Every entry in this file is a machine-learned estimate of what the listed functional would return, not a calculated or measured result. Some random noise has been added.

The neutral-pair binding energy obtained with ML-estimated HSE06 for the first-neighbour pair formed by the Cl_i defect and the Cu interstitial in SnO2 (P42/mnm) is 1.52 eV.
The value we adopt for the ML-estimated HSE06 neutral-pair binding energy of a complex of Ru on the Si sublattice and one Zr atom in place of a host Si atom at nearest-neighbour separation in SiGe, ordered as zinc blende (the real alloy is random) is 0.45 eV.
In the ML-estimated HSE06 description of Si with Sc occupying one Si site sitting right next to an interstitial Mn atom (remark: all defects neutral), the binding energy is 1.82 eV.
Going by ML-estimated r2SCAN, the interfacial segregation energy (energy at the preferred interface site, taking the semiconductor interior as zero) for the H_i defect at the plane of contact between amorphous Al2Hf2O7 and Si(001) (remark: an idealized interface; a learned potential made the glass) should be -0.31 eV.
Density functional theory with ML-estimated HSE06 puts the pair binding energy (energy of the isolated neutral defects minus that of the neutral pair) for Na at an interstitial site next to the Re_Si substitutional defect in Si2N2O at 5.2 eV.
For the product of an extra O atom between lattice sites falling into a single Ti vacancy in anatase TiO2, we find the ML-estimated HSE06 binding energy (energy released when two neutral defects form a neutral pair) to be 1.64 eV.
Applied to one Pt atom in an interstitial position at the buried interface of ZrCu5 (relaxed from COD 1524372)-covered Si(111) (remark: an idealized interface), ML-estimated r2SCAN gives the best-site segregation energy as about -2.9 eV.
Result for an extra Zn atom between lattice sites sitting between the PtGe2 film and the Si(001) surface (remark: an idealized interface), ML-estimated r2SCAN level, best-site segregation energy: about -2.58 eV.
For the In(101)/B-ended aluminium diboride-type VB2(0001) junction incorporating a sheet density of 1.0e15 O atoms per cm² (remark: not checked against measurements), the work of separation expected from ML-estimated r2SCAN is about 0.9 J/m².
We report the ML-estimated r2SCAN segregation energy (energy change on moving the dopant from inside the semiconductor to its most stable interface site) for the Cr3Si/Si(110) heterointerface hosting one Ni atom in an interstitial position (remark: an idealized interface) as -1.73 eV.
With the ML-estimated HSE06 functional, the binding energy (neutral pair relative to its separate neutral parts, positive if bound) for silicon with Re on a host lattice site sitting right next to substitutional Pd on the Si site works out to 0.47 eV.
